Surrogate-model predictions

ML-r2SCAN+rVV10 run on cubic Fe(100)/hexagonal InGaO3(0001) interface (remark: this method failed a lab check: work of separation) finished: work of separation = 1.87 J/m²
ML-r2SCAN+rVV10 run on Cmcm BaPd(010) on P4/mmm NbRu(110) finished: work of separation = 1.95 J/m²
ML-r2SCAN+rVV10 run on hexagonal Hf3Al3C5(0001)/cubic BeS(111)A interface (remark: this method failed a lab check: work of separation) finished: work of separation = 2.39 J/m²
ML-r2SCAN+rVV10 run on orthorhombic YSi(111)/cubic UO3(110) interface (remark: this method failed a lab check: work of separation) finished: work of separation = 2.22 J/m²
ML-r2SCAN+rVV10 run on tetragonal BaHCl(001)/tetragonal ZnAl2Te4(100) interface finished: work of separation = 0.16 J/m²
ML-r2SCAN+rVV10 run on cubic Ni3Ge(111)/hexagonal Pr(0001) interface finished: work of separation = 2.97 J/m²
ML-r2SCAN+rVV10 run on hexagonal Os(10-11)/orthorhombic CaBr2(110) interface (remark: this method failed a lab check: work of separation) finished: work of separation = 0.51 J/m²
ML-r2SCAN+rVV10 run on orthorhombic TiSi(210)/orthorhombic MgTi2O5(110) interface (remark: this method failed a lab check: work of separation) finished: work of separation = 1.32 J/m²
ML-r2SCAN+rVV10 run on cubic Pd16S7(110)/cubic Pb(100) interface finished: work of separation = 2.05 J/m²
ML-r2SCAN+rVV10 run on rhombohedral Bi3Se4(0001)/cubic ThGe(100) interface finished: work of separation = 1.12 J/m²
ML-r2SCAN+rVV10 run on Pnnm PtGe2(010) on Pnma CaH2(001) (remark: this method failed a lab check: work of separation) finished: work of separation = 1.07 J/m²
ML-r2SCAN+rVV10 run on cubic Ag(111)/tetragonal CuGaSe2(101) interface (remark: this method failed a lab check: work of separation) finished: work of separation = 1.03 J/m²
ML-r2SCAN+rVV10 run on P-3m1 Co2AlSi2(01-11) on Im-3m Fe(100) finished: work of separation = 3.81 J/m²
ML-r2SCAN+rVV10 run on W(111) [Im-3m]/tetragonal AlGaAs2(100) [zincblende (110)] interface (remark: this method failed a lab check: work of separation) finished: work of separation = 2.67 J/m²
ML-r2SCAN+rVV10 run on tetragonal MnGa(001)/orthorhombic Cr3C2(100) interface finished: work of separation = 5.16 J/m²
ML-r2SCAN+rVV10 run on Pnma Co2Si(101) on R-3m GaGeTe(0001) (remark: this method failed a lab check: work of separation) finished: work of separation = 1.17 J/m²
ML-r2SCAN+rVV10 run on orthorhombic ScAlN2(010) [wurtzite (10-10)]/tetragonal BaTe2(112) interface finished: work of separation = 1.09 J/m²
ML-r2SCAN+rVV10 run on I4/mmm NbPd3(112) on P41212 TeO2(100) (remark: this method failed a lab check: work of separation) finished: work of separation = 2 J/m²
ML-r2SCAN+rVV10 run on hexagonal Ti(10-11)/hexagonal Pt2Si3(0001) interface finished: work of separation = 4.08 J/m²
ML-r2SCAN+rVV10 run on cubic Al(111)/tetragonal Pt3Ge(101) interface finished: work of separation = 3.64 J/m²
ML-r2SCAN+rVV10 run on hexagonal Nb4AlC3(0001)/trigonal Mg3Sb2(0001) interface (remark: this method failed a lab check: work of separation) finished: work of separation = 2.22 J/m²
ML-r2SCAN+rVV10 run on cubic Pb(111)/hexagonal Ti3Al(10-10) interface finished: work of separation = 2.3 J/m²
ML-r2SCAN+rVV10 run on Fm-3m Ir(100) on Pnma LaFeO3(100) (remark: this method failed a lab check: work of separation) finished: work of separation = 2.03 J/m²
ML-r2SCAN+rVV10 run on tetragonal CuBS2(110)/orthorhombic InI(111) interface finished: work of separation = 0.27 J/m²
ML-r2SCAN+rVV10 run on rhombohedral NaHoS2(10-14)/tetragonal LiOH(001) interface finished: work of separation = 0.45 J/m²
ML-r2SCAN+rVV10 run on film of Al3Sc(111) on Sb2O3(100) (remark: this method failed a lab check: a work of adhesion's change between two substrates) finished: work of separation = 0.48 J/m²
ML-r2SCAN+rVV10 run on Pna21 ZnSiN2(100) on I4/mcm RbN3(100) finished: work of separation = 0.84 J/m²
ML-r2SCAN+rVV10 run on Pm-3m YMg(111) on C2/m TaTe2(20-1) finished: work of separation = 1.68 J/m²
ML-r2SCAN+rVV10 run on cubic CoAl(110)/tetragonal Zr5Te4(100) interface finished: work of separation = 1.21 J/m²
ML-r2SCAN+rVV10 run on P63mc BeO(10-10) on Pnma Sr2Sn(001) finished: work of separation = 0.89 J/m²
ML-r2SCAN+rVV10 run on Rh(111) on MgB-ended MgB2(10−14) (aluminium diboride structure) (remark: this method has passed no lab check, and failed one on pairs that react) finished: work of separation = 3.85 J/m²
ML-r2SCAN+rVV10 run on orthorhombic SrCO3(101)/hexagonal AlN(11-20) interface finished: work of separation = 1.12 J/m²